Estimates only: a machine-learned model predicted what each named method would give, and no value below is a calculation or measurement. Some random noise has been added.

The surrogate r2SCAN+rVV10 value of the relaxed separation work (lower of the values for leaving the impurity on the film or on the substrate) for a film of TiAl(101) on rock salt-type LiCl(110) with 0.38 ML of sulfur at the interface (remark: this method failed a lab check: a work of adhesion's change between two substrates) is 0.3 J/m^2.
The surrogate DFT-HSE06 functional places the binding energy (positive if they attract) (between neutral defects) for a Hf–Co defect pair (Hf_Ge–Co_Ge) in α-Ge at 1.30 eV.
If you need the incremental binding energy (separate cluster and interstitial minus the combined complex, all neutral) for the complex formed when an interstitial tantalum atom joins the As2V cluster in diamond-cubic Ge (Fd-3m), surrogate DFT-HSE06 gives about 2.6 eV.
For arsenic on the germanium site paired with lithium on the germanium site (AsGe–LiGe) in zinc-blende SiGe (ordered mixed crystal), the binding energy (positive if they attract) (between neutral defects) at the surrogate DFT-HSE06 level of theory is 1.4 eV.
Method: surrogate DFT-HSE06; property: binding energy (positive if they attract) (between neutral defects); structure: the (Pd_{Si}–Zn_{Si}) defect complex in zinc-blende Si0.5Ge0.5 (long-range-ordered alloy); value: 0.1 eV.
For TaN-terminated ε-Fe2N-type Ta2N(10-11) coated with Au(001), with fluorine at an areal density of 14.1 nm^-2 at the boundary (remark: this method has passed no lab check, and failed one on pairs that react), the surrogate r2SCAN+rVV10 work of separation (relaxed separated slabs minus the joined interface, per unit area, with the impurity on its preferred side) is 0.29 J/m^2.
Surrogate DFT-HSE06 | a complex of a substitutional As impurity at the O site and a substitutional Bi impurity at the O site in C-type yttrium oxide | pairing energy (neutral pair from neutral constituents, positive means attraction) | 0.5 eV
Here the binding energy (positive if they attract) (between neutral defects) for Na on Si's site next to interstitial Mo in diamond cubic Si (Fd-3m) is given by surrogate DFT-HSE06 as about 2.81 eV.
For an extra scandium atom between lattice sites where Sc5Si3 meets SiGe(001) (remark: an idealized interface), we find the surrogate DFT-r2SCAN segregation energy per atom (most stable interface position minus a position inside the semiconductor) to be -2.3 eV.
The short answer is that the surrogate DFT-r2SCAN relaxed film-substrate work of separation for the Ag(001)-on-cubic perovskite-type SrMoO3(110) interface carrying boron at 9.8 atoms per nm² (remark: not checked against measurements) is about 1.5 J/m^2.
According to surrogate DFT-HSE06, the binding energy (positive if they attract) (between neutral defects) for the O_{N}–Mn_{B} pair in hexagonal BN equals 2.0 eV.
Within surrogate DFT-HSE06, the binding energy (positive if they attract) (between neutral defects) for a pair made of cobalt in an interstitial position and a missing germanium atom in zinc blende Si0.5Ge0.5 (an ordered alloy) comes to about 3.3 eV.
In the case of an interstitial iron atom at the interface of NbIr3 on Ge(110) (remark: an idealized interface), the interface segregation energy (referenced to the dopant inside the semiconductor, negative if the best interface site attracts it) from surrogate DFT-r2SCAN is about -2.14 eV.
For a complex of a F substitutional on O and W in an interstitial position in α-SnO (P4/nmm, no. 129), we find the surrogate DFT-HSE06 binding energy (positive if they attract) (between neutral defects) to be -1.0 eV.
